orthorhombic Ag₂GaSiSe₄ in Pmn2₁ by ML-r2SCAN+rVV10 => longitudinal sound speed 3.7 km/s
Al4Ni2In5 in P2/m by ML-r2SCAN => longitudinal sound speed 4.3 km/s